Output of a DFT surrogate for real and hypothetical materials (not calculations):

Calculations on Ti2InTe2 in bilayer form with ML-r2SCAN+rVV10 (remark: this method failed a lab check) yield a reversible work of separation per unit interface area of 0.388 J m⁻².

With ML-r2SCAN+U and HSE06, we obtain for Ca9Y3Nb2O16 (P1) a high-frequency dielectric constant of 4.08.